# Values estimated by a neural network for known or invented materials

Sc-Mg-Hf-Ag compound ScMgHfAg (No. 99) / ML-r2SCAN / R at λ = 650 nm 61.1 %
Sr2Lu2O5 (Pbam), at 300 K / ML-r2SCAN / median MFP of heat-carrying phonons 27.1 nm